Approximate values: calculated results with some random noise added.

Method: approximate DFT-HSE06; property: binding energy (neutral pair from neutral constituents, isolated defects minus complex); structure: Va_Si-As_Si in α-quartz SiO₂; value: 2.8 eV.
Estimated binding energy (neutral pair from neutral constituents, isolated defects minus complex) for Sr on La's site next to interstitial H in rhombohedral LaAlO3 (R-3c) (approximate DFT-HSE06): about 5.1 eV.
Note that the approximate DFT-HSE06 binding energy (neutral pair from neutral constituents, isolated defects minus complex) for F on O's site next to Y on Sn's site in alpha-SnO (P4/nmm) (remark: F_O–Y_Sn(0) has rearranged away from the named sites) is 0.9 eV.
The approximate DFT-HSE06 result for the binding energy (neutral pair from neutral constituents, isolated defects minus complex) of Fe_Ga-F_O in monoclinic Ga₂O₃ is 1.23 eV.
